{"formula": "a-Li–Si–Se (17 at.% Li, 12 at.% Si and 71 at.% Se)", "xc": "ML-r²SCAN+rVV10", "remark": "a learned potential made the glass", "elastic modulus [GPa]": 17}
{"formula": "Fe3N2", "sg": "I4/mmm", "case": "(101) surface plane", "xc": "ML-r²SCAN", "work function Φ [eV]": 4.3}
{"formula": "amorphous Sb27Ge8Si6S50Se9", "xc": "an ML model of a learned potential", "ρ [g cm⁻³]": 3.6}
{"formula": "NbS2/ML α-In2Se3 (octahedral In down)", "xc": "ML-r²SCAN+rVV10 with HSE06 band edges", "remark": "this method failed a lab check", "Schottky barrier height for electrons [eV]": 0.7}